Rough figures, taken from calculations and perturbed at random

Q: What does approximate HSE06 give for S on As's site next to a vacancy of In in In0.5Ga0.5As, with In and Ga in alternate (001) planes (the real alloy is mostly random) (remark: v_In can rearrange into a lower defect)?
A: The binding energy (positive if they attract) (Fermi level at mid-gap) is 1.04 eV.

Task: estimate the approximate HSE06 result for the P_Si-V_C complex in 3C-SiC.
Answer: fixed-charge binding energy for P_Si(+1) + v_C(0) + e⁻ → P_Si–v_C(0) 0.97 eV